Surrogate-model predictions for known or invented materials.

| crystal | symmetry | case | method | result |
|---|---|---|---|---|
| Sc₂BaGeO₅ | P4/mbm | - | ML-r2SCAN | valence-band Fröhlich constant 3.07 |
| Ge₃Cu₂In₃ | P2₁ | - | ML-r2SCAN | electronic density of states at the Fermi level N(EF) 0.271 per eV per atom |
| SrPdAg4 | P-6m2 | - | ML-r2SCAN | interband part of Im ε(ω) at a photon energy of 3 eV 5.44 |
| Lu-Nb compound Lu₃Nb₅ | P4/mmm | (1 0 3) face | ML-r2SCAN | direction-averaged surface stress (tensile positive) 1.27 N/m |
| beryllium cadmium mercury selenide (Be₂Cd₉Hg₃Se₁₄) | P2₁2₁2₁ | neutral V_Cd defect, at the Cd-rich extreme | ML-r²SCAN+rVV10 | unrelaxed E_form 3.78 eV |
| Cd3Bi4O12 | P4/mmm | - | ML-r2SCAN | total magnetic moment per atom 0.000 μB per atom |
| sodium nickel oxide (Na₂Ni₆O₇) | R3̄m | - | ML-r²SCAN+U+rVV10 | largest local moment 1.66 μ_B |
| Pt-Ga-Ni compound Pt₂Ga₂Ni | I4/mmm | - | ML-r2SCAN | reflectance at 633 nm 57.4 % |
| silver copper oxide (Ag₃Cu₂O₄) | C2/c | - | ML-r2SCAN | smallest principal plasma frequency 0.95 eV |
| Na₂GeIr₂S₆ | Imm2 | - | ML-r²SCAN shifted to the HSE06 gap | energy at which direct absorption first reaches 10 per micrometre 2.87 eV |
| Ti2ZrSb4 | Pnma | - | ML-r²SCAN+rVV10 | density 7.13 g cm⁻³ |
| Lu₃ZrIn₄P₂Pd₄ | P4/mmm | - | ML-r2SCAN | visible light transmittance of a 10 nm film 27.1 % |
| Ga₃NiRhSc₃Ge | P4̄m2 | - | ML-r2SCAN | interband part of Im ε(ω) at a photon energy of 3 eV 14.2 |
| Ca5SrO6 | C2/m | - | ML-r2SCAN | predicted volume deformation potential of the band gap aV 0.58 eV |
| Ca2RuBiN | P4/mmm | - | ML-r²SCAN+rVV10 | √⟨v_F²⟩ 7.30 ×10⁵ m/s |
| TlGdS2 | R-3m | (0001) surface | ML-r²SCAN+rVV10 | direction-averaged surface stress (tensile positive) 0.25 N/m |